Compound, Functional, Valence band discontinuity ΔE_v (positive if higher in HgF2) [eV]
InP (110) covered by HgF2 (110), ML-r2SCAN+rVV10 with HSE06 band edges, -2.13